Surrogate-model predictions

Formula  Functional  Remark  Work of separation [J/m2]
tetragonal Cr5B3(001) deposited on cubic FeS2(100)  ML-r²SCAN+rVV10  this method failed a lab check: work of separation  4.03
Aem2 Ta3S2(010) on Cmcm V2B3(010)  ML-r²SCAN+rVV10  -  1.9
interface between Os(0001) and NbC(110)  ML-r²SCAN+rVV10  this method has passed no lab check, and failed one on pairs that react  5.02
cubic Fe4N(100) deposited on triclinic HfZrO4(001) [baddeleyite (001)]  ML-r²SCAN+rVV10  this method failed a lab check: work of separation  2.26
AuCu3-type TmIn3(100) deposited on hexagonal C(0001)  ML-r²SCAN+rVV10  -  0.76
orthorhombic Rb2Se3(010) deposited on chalcopyrite CaGeN2(001)  ML-r²SCAN+rVV10  -  0.63
Cmcm SrSn(001) on I4/mmm Tb2O2Te(101)  ML-r²SCAN+rVV10  this method failed a lab check: work of separation  0.86
hexagonal Mo2GaC(0001) deposited on orthorhombic SrSn(111)  ML-r²SCAN+rVV10  -  2.61
trigonal TiSe2(0001) deposited on rhombohedral RbTmO2(0001)  ML-r²SCAN+rVV10  this method failed a lab check: work of separation  0.43
interface between Cu3Au(111) and SnO2(100)  ML-r²SCAN+rVV10  this method failed a lab check: a work of adhesion's change between two substrates  1.27
β′-TaRu(111) deposited on cubic ZrO2(111)  ML-r²SCAN+rVV10  this method failed a lab check: work of separation  1.86
cubic Laves phase HfMo2(111) deposited on B2 YAg(111)  ML-r²SCAN+rVV10  -  3.97